{"formula": "Ba2Zn7In", "sg": "P-4m2", "xc": "ML-r²SCAN", "plasma frequency [eV]": 4.40}